Read every value below as a machine-learned estimate of what the stated method would give, not as a calculation or measurement. Some random noise has been added.

For the Cu interstitial at the plane of contact between Hf5Ga3 and SiGe(110) (remark: an idealized interface), the surrogate r2SCAN meta-GGA interfacial segregation energy is -1.4 eV.
Applied to an extra Nb atom on the monolayer directly beside La at a site normally held by Mo in 1L-MoS2, surrogate HSE06 hybrid DFT gives the association energy (energy released on pairing, with all species neutral) as about 1.3 eV.
The predicted E_b (neutral defects, positive = bound) for interstitial Co next to interstitial Pd in diamond-cubic Ge (Fd-3m), using surrogate HSE06 hybrid DFT, is 1.57 eV.
For reference, the surrogate r2SCAN meta-GGA energy of segregation (dopant at the optimal interface site minus dopant in the semiconductor) for Sn substituting for Ge at the interface of Ge(001) with an overlayer of MoSi2 (MoSi2 type) (remark: an idealized interface) is about -0.27 eV.
If you need the E<sub>b</sub> (neutral pair from neutral constituents, positive means attraction) for Ga on Si's site next to Nb on Si's site in diamond cubic Si (Fd-3m), surrogate HSE06 hybrid DFT gives 0.96 eV.
The E_bind for neutral pair from neutral constituents (energy cost of separating the pair) that surrogate HSE06 hybrid DFT assigns to the Cd–Ti complex (CdZr–TiSi) in zircon (ZrSiO4) is about 0.51 eV.
If surrogate HSE06 hybrid DFT is used for Au on Si's site next to Ta on Si's site in diamond cubic Si (Fd-3m), the resulting binding energy Eb (neutral defects, energy released on pairing) is 1.4 eV.
The solute segregation energy (energy with the dopant at its preferred interface site less that with it in the semiconductor) for an interstitial vanadium atom where a-Tb2O3 meets Si(001) (remark: an idealized interface; a learned potential made the glass), according to surrogate r2SCAN meta-GGA, is -3.1 eV.
Evaluating the binding energy E$_{b}$ (isolated defects minus complex) for neutral pair from neutral constituents for Ag on Ti's site next to Cl on O's site in rutile TiO2 (P42/mnm) with surrogate HSE06 hybrid DFT gives 3.2 eV.
The surrogate r2SCAN meta-GGA prediction for the segregation energy (negative when the best interface site is more stable than a site inside the semiconductor) of Al on the Ge sublattice at the interface that Ge(001) forms with Sb (arsenic type) (remark: an idealized interface) is -0.6 eV.
For the complex binding energy (neutral pair from neutral constituents, positive = bound) for a Pd–Ta defect pair (Pd_Si–Ta_Si) in Si, the surrogate HSE06 hybrid DFT value is 2.30 eV.
The surrogate HSE06 hybrid DFT functional places the pairing energy (positive = bound) for neutral pair from neutral constituents for the Fe-Pt pair (Fe_Zr–Pt_i) in zircon-type ZrSiO4 at 7.06 eV.
For the impurity-modified work of separation for Ir(001) bonded to Na2O(111) (antifluorite structure) with Al at an areal density of 5.8 nm^-2 in between (remark: this method failed a lab check: a work of adhesion's change between two substrates), the surrogate r²SCAN+rVV10 value is about 2.34 J/m2.
